At the ML-r2SCAN meta-GGA level, RbNa2Nd3S12O36 [R3m] shows a G-modulus of 17.4 GPa.
According to ML-GGA-PBEsol, the (103) surface plane of tetragonal ordered Mg0.25Cd0.5Zn0.25S [I-42m] has an E_surf of 0.63 J/m^2.
At the ML-HSE06 + SOC level, the Si1−xGex (x = 0.65625)–InxGa1−xP (x = 0.9375) heterointerface, strained to Si0.125Ge0.875 (001) (remark: this method failed a lab check) shows a conduction band offset ΔE_c (positive if lower in the first layer) of -0.03 eV.
At the ML-r²SCAN+rVV10 level, amorphous Ti20.8Si6.8Ta4.9O67.5 (remark: a learned potential made the glass) shows an E-modulus of 97 GPa.
At the ML-r²SCAN+rVV10 level, amorphous tin-aluminum-silicon (72 at.% Sn, 18 at.% Al and 10 at.% Si) (remark: a learned potential made the glass) shows an E_form of 0.15 eV atom⁻¹.
According to ML-r²SCAN+rVV10 with HSE06 band edges, zinc gallate (110) deposited on zinc fluoride (110) has a valence band offset ΔE_v (positive if lower in the substrate) of 1.42 eV.
According to ML-r2SCAN meta-GGA, Mg2PN3 [Cmc21] (at 300 K) has a phonon thermal conductivity of the isotopically pure crystal of 29.0 W/m·K.
According to ML-r²SCAN+rVV10 with HSE06 band edges, an arsenic atom occupying a selenium lattice site (AsSe) in orthorhombic Y3InSe6 [Pnnm] (growth conditions most conducive to defect formation) (remark: further charges may be stable) has a formation energy (E_F = E_g/2) of 1.01 eV.
According to ML-r²SCAN+rVV10, amorphous Al21.4La7.6Hf6.9Si2.3O61.8 (remark: a learned potential made the glass) has a material density of 5.16 g/cm³.
According to ML-r2SCAN meta-GGA, tetragonal BaCa2Rh4V4 [I4mm] has an estimated bandgap of 0.00 eV.
According to ML-HSE06 + SOC, the gallium antimonide–Al0.625Ga0.375As0.4375Sb0.5625 heterointerface, strained to AlSb (110) (remark: this method failed a lab check) has a valence band offset ΔE_v (positive if lower in the second layer) of 0.39 eV.
At the ML-r²SCAN+rVV10 with HSE06 band edges level, RbLaSe2 (11-20) deposited on cadmium telluride (111)B, coincidence cell 2 shows a valence band offset ΔE_v (positive if lower in the substrate) of -0.84 eV.
According to ML-r²SCAN+rVV10, orthorhombic Nd2ThS5 [Pnma] has a G-modulus of 41.8 GPa.
According to ML-r2SCAN meta-GGA, triclinic Na2SbO(OH)5 [P-1] has a ΔE_f of -1.41 eV atom⁻¹.
At the ML-r²SCAN+rVV10 level, triclinic C17H14ICdN2O4S [P-1] shows an estimated bandgap of 2.47 eV.
At the ML-r2SCAN meta-GGA level, the amorphous zirconia–Cr3Pb interface (remark: a learned potential made the glass; this method failed a lab check) shows an effective work function (EWF) of 4.22 eV.
At the ML-r2SCAN meta-GGA level, N2O [Pnma] shows an ion-clamped dielectric constant of 2.23.
At the ML-r²SCAN+D3 level, amorphous silicon-tellurium-sulfur (12 at.% Si, 69 at.% Te and 19 at.% S) (remark: a learned potential made the glass) shows an E_form of -0.06 eV atom⁻¹.
According to ML-r²SCAN+rVV10, zinc germanium phosphide (110) covered by yttrium monosilicide (010) (remark: this method failed a lab check) has an ideal work of separation of 1.79 J/m^2.
At the ML-GGA-PBEsol level, hexagonal Y4Ga2Ge5 [P6_3/mcm] shows a G-modulus of 51 GPa.
At the ML-r²SCAN+U+rVV10 level, orthorhombic Gd2Cu2O5 [Pna2_1] shows a G-modulus of 50 GPa.
At the ML-HSE06 hybrid DFT level, triclinic Cd2MnPaO6 [P-1] shows a static relative permittivity of 23.2.
According to ML-HSE06 hybrid DFT, orthorhombic RuSbIn4 [F222] has an estimated bandgap of 0.00 eV.
According to ML-r2SCAN meta-GGA, TiSi3 on amorphous HfO2 with 4.5 O/nm² between them (remark: a learned potential made the glass; this method failed a lab check) has an effective work function (EWF) of 3.90 eV.
At the ML-GW (G0W0@HSE06) level, Li4Ca3Nb2O10 [P-1] shows an estimated bandgap of 6.17 eV.
According to ML-r2SCAN meta-GGA, PrVO4 [I41/amd] has a bulk modulus B_0 of 126 GPa.
At the ML-r²SCAN+rVV10 level, the (30-1) surface plane of monoclinic Ta2CuSn9Te4Se15 [P2_1/m] shows a WF of 5.06 eV.
At the ML-HSE06 + SOC level, the Si1−xGex (x = 0.96875)–AlAs1−xSbx (x = 0.3125) heterointerface, strained to In0.1875Al0.8125As (001) (remark: this method failed a lab check) shows a conduction band offset ΔE_c (positive if lower in the first layer) of 0.20 eV.
According to ML-r2SCAN meta-GGA, tetragonal aluminum orthoarsenate (AlAsO4) [I4_1md] has an ε_∞ (r2SCAN) of 3.88.
According to ML-r²SCAN+rVV10, orthorhombic Ga5Cu3 [Cmmm] has an estimated bandgap of 0.00 eV.
At the ML-r2SCAN meta-GGA level, rhombohedral Mg4LaSi2 [R-3m] shows an estimated bandgap of 0.00 eV.
At the ML-r²SCAN+rVV10 level, the (010) surface plane of monoclinic Li5Al3Si12I2O36 [P2/c] shows an E_surf of 0.40 J/m^2.